{"compound": "ZnxMg1−xS (x = 0.375)/Zn0.5625Cd0.4375S0.6875Se0.3125 heterojunction, pseudomorphic on AlP(110)", "method": "ML-HSE06 with spin–orbit coupling", "remark": "this method failed a lab check", "VBO (first layer relative to the second layer) [eV]": -0.96}
{"compound": "amorphous Ge0.9Sc0.1O1.95 on top of 4H-SiC", "method": "ML-r2SCAN with hybrid band edges", "remark": "a learned potential made the glass; this method failed a lab check", "conduction band discontinuity (insulator relative to the semiconductor) [eV]": 0.09}